Task: estimate the ML-r2SCAN result for Zr11C10O2 (P-3m1).
Answer: hyperbolic window width 0.00 eV

Task: estimate the ML-r2SCAN result for orthorhombic LaRhCu4 (#63).
Answer: hyperbolic window width 0.00 eV

Q: What does ML-r2SCAN give for monoclinic Y2UZnCo6NiO2 (#12)?
A: The hyperbolic window width is 0.00 eV.

Q: What does ML-r2SCAN give for monoclinic Na2Au2ZrSe4 (#12)?
A: The hyperbolic window width is 0.00 eV.

Task: estimate the ML-r2SCAN result for monoclinic IrPt2Pd8 (#8).
Answer: hyperbolic window width 0.00 eV

Q: What does ML-r2SCAN give for orthorhombic Y2Au3Zn2 (#63)?
A: The hyperbolic window width is 0.00 eV.

Q: What does ML-r2SCAN give for monoclinic La2MgAlGeB2 (#12)?
A: The hyperbolic window width is 0.00 eV.

Task: estimate the ML-r2SCAN result for orthorhombic Zn2Cu3Al5 (#72).
Answer: hyperbolic window width 0.00 eV

Q: What does ML-r2SCAN give for rhombohedral SrCa2Pd8Pt (#166)?
A: The hyperbolic window width is 0.00 eV.

Task: estimate the ML-r2SCAN result for Ta6YGa2 (P-62m).
Answer: hyperbolic window width 0.00 eV

Q: What does ML-r2SCAN give for La4Fe2Te (Cmcm)?
A: The hyperbolic window width is 0.00 eV.

Task: estimate the ML-r2SCAN result for trigonal Ba2Y2Al4Zn15Sn (#164).
Answer: hyperbolic window width 0.00 eV